Approximate values: calculated results with some random noise added.

[approximate DFT (r2SCAN)] The energy of the highest-lying transition state in which the impurity atom moves for the W–vacancy pair moving on the Al sublattice in fcc Al is 2.81 eV.
Q: What is the approximate DFT (r2SCAN) unrelaxed interfacial separation energy per unit area for a film of crystalline TaW on amorphous Al2O3, with 4.5 interfacial O atoms per nm² (remark: a learned potential made the glass)? A: about 2.2 J/m².
We report the approximate PBE0 ε(0/+) − Ev for the Zn-Al pair (Zn_Ga–Al_Ga) in β-Ga2O3 (C2/m) as 0.73 eV.
The approximate r2SCAN+rVV10 with HSE06 band edges result for the valence-band offset (PtSe2 minus Mo0.25W0.75Te2) of 1L-Mo0.25W0.75Te2/1L-PtSe2 (remark: this method failed a lab check: barrier for holes) is -1.0 eV.
Note that the approximate DFT (r2SCAN) migration barrier for 3D percolation for interstitial La diffusion in bixbyite In2O3 (q = +3) is about 2.2 eV.
In this work, the E_bind (neutral pair from neutral constituents, positive = bound) for the Mo-C pair (Mo_In–C_O) in bixbyite In2O3 (Ia-3) (remark: a level of C_O–Mo_In may be missing) at the approximate hybrid DFT (HSE06) level is about 2.07 eV.
Based on approximate r2SCAN+rVV10 with HSE06 band edges, the valence-band offset (BeTe minus Ba2MgWO6) for a film of zinc-blende BeTe (110) on cubic Ba2MgWO6 (110) is estimated at 3.25 eV.
The energy relative to the main interface site (Ga site, third atomic layer of GaAs) that approximate hybrid DFT (HSE06) assigns to manganese substituted for aluminum or gallium at the interface between Al0.25Ga0.75As and the GaAs(001) substrate (sheet concentration of 1.56×10¹⁴ atoms/cm²) is -0.05 eV.
In this work, the valence-band offset (Zn0.5Cd0.5S minus ZnSe) for the Zn0.5Cd0.5S/ZnSe heterojunction, pseudomorphic on GaAs(001) at the approximate HSE06+SOC level is -0.4 eV.
This section concerns the vacancy-Be pair (v_N–Be_B) in h-BN, whose E_bind (neutral pair from neutral constituents, positive = bound) in approximate hybrid DFT (HSE06) is 5.9 eV.
Approximate DFT (r2SCAN) | an interfacial Ga_Ge or Ga_Si defect in the Ge/Si(110) heterostructure (sheet concentration of 1.59×10¹⁴ atoms/cm²) | partition energy ΔE_part (in Ge relative to in Si) | -0.5 eV
For a system consisting of Bi2Te3 monolayer in contact with NiAl (110) (remark: the sheet didn't stay whole; this method failed a lab check: a barrier's change between two contacts, against spectra), the approximate r2SCAN+rVV10 with HSE06 band edges Schottky barrier Φn is about -0.69 eV.
The unrelaxed separation energy per unit area for MoSe2 monolayer in contact with NbC (100), according to approximate r2SCAN+rVV10, is 0.86 J/m².
At the approximate hybrid DFT (HSE06) level, the metastable Ec − ε(−/0) for Al on Si's site next to La on Zr's site in ZrSiO4 (I41/amd) is 5.55 eV.
With exchange and correlation described by approximate r2SCAN+rVV10 with HSE06 band edges, the valence-band offset (PbSe minus CdTe) for a film of cubic PbSe (100) on cubic CdTe (100) is about 0.81 eV.
